Machine-learning estimates, not calculations

## wurtzite AlN, complex formed by Na at an interstitial site and vanadium at an interstitial site
estimated HSE06 results
association energy for (Na_i–vanadium_i)^4+ formed from Na_i^+ + vanadium_i^3+ (positive means attraction): -1.18 eV

## monoclinic Ga2O3, complex formed by a substitutional W impurity at the Ga site and a substitutional Zr impurity at the Ga site (W_Ga–Zr_Ga)
surrogate HSE06 results
association energy for (W_Ga–Zr_Ga)^3+ formed from W_Ga^2+ + Zr_Ga^+ (positive means attraction): -0.65 eV

## 4H-SiC in P63mc, Nb on C's site next to vanadium (V, which isn't a vacancy) on Si's site
ML-predicted HSE06 results
association energy for (Nb_C–vanadium_Si)^3+ formed from Nb_C^2+ + vanadium_Si^+ (positive means attraction): 0.42 eV

## baddeleyite-type HfO2, complex formed by a substitutional B impurity at the Hf site and a substitutional Ca impurity at the Hf site (B_Hf–Ca_Hf)
ML-estimated HSE06 results
association energy for (B_Hf–Ca_Hf)^+ formed from B_Hf^+ + Ca_Hf^0 (positive means attraction): 1.62 eV

## beta-Si3N4 in P63/m, Re on Si's site next to Zr on Si's site
estimated HSE06 results
association energy for neutral pair from neutral constituents (positive means attraction): 0.41 eV

## Si-I, complex formed by Bi on a lattice site and Na at an interstitial site (Bi_Si–Na_i)
surrogate HSE06 results
association energy for (Bi_Si–Na_i)^2+ formed from Bi_Si^+ + Na_i^+ (positive means attraction): -0.34 eV

## InGaZnO4 in P2/m, #10, complex formed by a substitutional Ag impurity at the Zn site and a substitutional As impurity at the O site (Ag_Zn–As_O), an ordered alloy
surrogate HSE06 results
association energy for (Ag_Zn–As_O)^- formed from Ag_Zn^- + As_O^0 (positive means attraction): 0.35 eV

## Si2N2O in Cmc21, B on Si's site next to interstitial Li
ML-estimated HSE06 results
association energy for neutral pair from neutral constituents (positive means attraction): 5.95 eV

## diamond (C), complex formed by a C interstitial and Mn at an interstitial site (C_i–Mn_i)
surrogate HSE06 results
association energy for (C_i–Mn_i)^- formed from C_i^- + Mn_i^0 (positive means attraction): 5.69 eV

## 2H-WS2 in P6_3/mmc, #194, complex formed by a substitutional Al impurity at the W site and a S monovacancy (Al_W–V_S)
estimated HSE06 results
association energy for E_F at midgap (positive means attraction): 0.46 eV

## zinc blende GaAs, complex formed by a substitutional Cu impurity at the Ga site and Cl at an interstitial site (Cu_Ga–Cl_i)
ML-estimated HSE06 results
association energy for E_F at midgap (positive means attraction): 1.13 eV

## alpha-Al2O3 in R-3c, N on O's site next to Sc on Al's site
ML-estimated HSE06 results
association energy for (N_O–Sc_Al)^- formed from N_O^- + Sc_Al^0 (positive means attraction): -0.04 eV

## wurtzite ZnO in P63mc, interstitial Cl next to interstitial vanadium (V, which isn't a vacancy)
estimated HSE06 results
association energy for neutral pair from neutral constituents (positive means attraction): -0.12 eV

## tetragonal SrTiO3 in I4/mcm, #140, complex formed by a substitutional C impurity at the O site and a substitutional Fe impurity at the Sr site (C_O–Fe_Sr)
surrogate HSE06 results
association energy for (C_O–Fe_Sr)^6+ formed from C_O^6+ + Fe_Sr^0 (positive means attraction): 1.18 eV

## B1 MgO, complex formed by a substitutional Lu impurity at the Mg site and a substitutional Te impurity at the O site (Lu_Mg–Te_O)
ML-predicted HSE06 results
association energy for (Lu_Mg–Te_O)^5+ formed from Lu_Mg^+ + Te_O^4+ (positive means attraction): -1.33 eV

## hexagonal GaN, complex formed by a substitutional As impurity at the N site and a substitutional Ti impurity at the Ga site (As_N–Ti_Ga)
surrogate HSE06 results
association energy for neutral pair from neutral constituents (positive means attraction): 0.29 eV